Ta host with S solute at T = 400 K / ML-r2SCAN / grain boundary segregation free energy: -2.3 eV